Output of a DFT surrogate for known or invented materials.

1. Ti4RhAg (P4/mmm): ML-hybrid DFT (HSE06) predicted band gap 0.00 eV
2. C24H46Cl2P2Au (P-1): ML-hybrid DFT (HSE06) predicted band gap 4.01 eV
3. As2Ge (P41212): ML-hybrid DFT (HSE06) predicted band gap 1.45 eV
4. AuC2STi4 (Cm): ML-hybrid DFT (HSE06) predicted band gap 0.00 eV
5. NaYMgWO6 (P21): ML-PBE0 predicted band gap 6.02 eV
6. F16Se18 (P-1): ML-hybrid DFT (HSE06) predicted band gap 2.24 eV
7. CoGeSi3C4 (Pmn21): ML-DD-r2SCANH predicted band gap 0.98 eV
8. Tl3ScSb2Te6 (Pmn21): ML-hybrid DFT (HSE06) predicted band gap 0.68 eV
9. La3O7V (P-1): ML-hybrid DFT (HSE06) predicted band gap 4.35 eV
10. NaCa6Cr16TcO56 (P1): ML-hybrid DFT (HSE06) predicted band gap 1.90 eV
11. CeCu3O24Sc11Sr (P21): ML-hybrid DFT (HSE06) predicted band gap 2.30 eV
12. Co2Li3PaSe6 (C2/m): ML-hybrid DFT (HSE06) predicted band gap 1.88 eV
13. Ge2O8PaSc (R32): ML-hybrid DFT (HSE06) predicted band gap 5.15 eV
14. CN4SiSr2 (Pnma): ML-hybrid DFT (HSE06) predicted band gap 4.21 eV
15. La3Mg2O14Ta3 (P3m1): ML-hybrid DFT (HSE06) predicted band gap 5.07 eV
16. GaOBr (R-3m): ML-hybrid DFT (HSE06) predicted band gap 3.49 eV
17. KTlFe2(BO3)2 (P-1): ML-hybrid DFT (HSE06) predicted band gap 2.76 eV
18. InLiTe4Zn2 (Cmcm): ML-G0W0 with spin-orbit coupling predicted band gap 2.04 eV
19. AlAuP (P3m1): ML-hybrid DFT (HSE06) predicted band gap 0.00 eV
20. LaNbO6Te (P1): ML-G0W0 with spin-orbit coupling predicted band gap 4.90 eV
21. NaTl2NpF8 (I-4m2): ML-hybrid DFT (HSE06) predicted band gap 1.77 eV
22. ordered Mg0.5Zn0.5Se0.5S0.5 (Pna21): ML-hybrid DFT (HSE06) predicted band gap 3.46 eV
23. BaCa2La6O12 (P-6): ML-hybrid DFT (HSE06) predicted band gap 4.29 eV
24. CaH6LaNa (P3): ML-hybrid DFT (HSE06) predicted band gap 4.05 eV